Estimated by a model fitted to DFT

Within ML-estimated HSE, O migration by the vacancy mechanism in AlN (space group P63mc) (wurtzite, on N's site, paired with a vacancy of N, charge 0) is found to have a migration barrier of 4.97 eV.
Within ML-estimated r²SCAN, W migration by the interstitial mechanism in BeO (space group P63mc) (wurtzite, charge +2) is found to have a migration barrier of 2.11 eV.
Vacancy-mediated selenium diffusion on the oxygen sublattice in bixbyite yttrium oxide (q = 0) was studied in ML-estimated HSE, where its migration barrier equals 2.9 eV.
Ga migration by the interstitial mechanism in ZnSe (space group F-43m) (zinc-blende, charge +3) was studied in ML-HSE, where its migration barrier equals 1.3 eV.
Vacancy-mediated bromine diffusion on the nickel sublattice in orthorhombic nickel monosilicide was studied in surrogate r²SCAN, where its migration barrier equals 2.28 eV.
Within ML-estimated r²SCAN, interstitial cobalt (Coᵢ) diffusion in anatase titanium dioxide (q = +1) is found to have a migration barrier of 0.88 eV.
P migration by the interstitial mechanism in Ga2O3 (space group C2/m) (β-phase, charge -1) was studied in ML-r²SCAN, where its migration barrier equals 0.93 eV.
Vacancy-mediated fluorine diffusion on the tantalum sublattice in bcc tantalum was studied in ML-estimated r²SCAN, where its migration barrier equals 1.26 eV.
Within ML-r²SCAN, W migration by the interstitial mechanism in ZrO2 (space group P42/nmc) (tetragonal, charge +4) is found to have a migration barrier of 2.06 eV.
Within estimated r²SCAN, interstitial zirconium (Zrᵢ) diffusion in gallium phosphide (q = +4) is found to have a migration barrier of 2.17 eV.
Within ML-HSE, interstitial zinc (Znᵢ) diffusion in β-silicon nitride (q = +2) is found to have a migration barrier of 0.06 eV.
Within ML-predicted r²SCAN, interstitial platinum (Ptᵢ) diffusion in rhombohedral yttrium oxyfluoride (q = 0) is found to have a migration barrier of 1.43 eV.
Within surrogate r²SCAN, vacancy-mediated niobium diffusion on the calcium sublattice in fluorite-type calcium fluoride (q = +1) is found to have a migration barrier of 3.14 eV.
Nb migration by the interstitial mechanism in AlAs (space group F-43m) (zinc-blende, charge +4) was studied in ML-r²SCAN, where its migration barrier equals 2.19 eV.
Within ML-HSE, vacancy-mediated chlorine diffusion on the oxygen sublattice in bixbyite indium oxide (q = +1) is found to have a migration barrier of 2.62 eV.
As migration by the interstitial mechanism in ZnO (space group P63mc) (wurtzite, charge +5) was studied in ML-r²SCAN, where its migration barrier equals 1.99 eV.